Surrogate-model predictions

Crystal & Symmetry & Case & Theory & Result \\
\hline
rhombohedral LaAlO3 & - & Zr on La's site next to interstitial C & ML-predicted HSE06 & fixed-charge binding energy for Zr_La(+1) + C_i(+1) → Zr_La–C_i(+2) 0.72 eV \\
4H-SiC & P63mc & P_Si substitutional defect in the first coordination shell of Au occupying one Si site & surrogate HSE06 & binding energy of the -2 complex 1.37 eV \\
HfZrO4 & Pc & substitutional Zn on the Zr site paired with a single Ba atom replacing Hf at nearest-neighbour distance, an ordered alloy & estimated HSE06 & binding energy of the neutral pair 1.73 eV \\
β-Ga2O3 & - & Mn on Ga's site next to interstitial Cu & ML-predicted HSE06 & binding energy in the neutral charge state 2.2 eV \\
monoclinic ZrO2 & P21/c & F_i interstitial beside sulfur on the oxygen site & ML-predicted HSE06 & binding energy, neutral complex from neutral partners 1.32 eV \\
α-quartz SiO2 & - & Li substituting for Si as a nearest neighbour of the Sc_Si substitutional defect & ML-HSE06 & binding energy (positive if they attract) (Li_Si(0) + Sc_Si(-1) → Li_Si–Sc_Si(-1)) 1.93 eV \\
wurtzite AlN & - & Ni substituting for Al in the first coordination shell of an interstitial Ni atom & ML-estimated HSE06 & binding energy (positive if they attract) (between neutral defects) 2.43 eV \\
monoclinic hafnium dioxide & P21/c, monoclinic & defect pair of a vanadium interstitial and an O vacancy & estimated HSE06 hybrid DFT & binding energy Eb (positive if bound) for V_O^{2+} + vanadium_i^{3+} -> (V_O-vanadium_i)^{5+} -0.99 eV \\
α-Al2O3 & - & single N interstitial directly beside one Se atom in place of a host O atom & ML-HSE06 & binding energy of the neutral pair 0.14 eV \\
α-SnO & P4/nmm & Fe at an interstitial site and the Ga-on-Sn substitution on neighbouring sites & surrogate HSE06 & binding energy in the neutral charge state 1.2 eV \\
bulk 2H-WSe2 & - & 1NN complex of Nb substituting for W with one Mo atom in place of a host W atom & estimated HSE06 & reaction energy gain for Mo_W(0) + Nb_W(-1) → Mo_W–Nb_W(-1) -0.17 eV \\
rock-salt MgO & - & complex of a zirconium atom occupying a magnesium site and interstitial fluorine & surrogate HSE06 & pair binding energy for a Fermi level at mid-gap 1.17 eV \\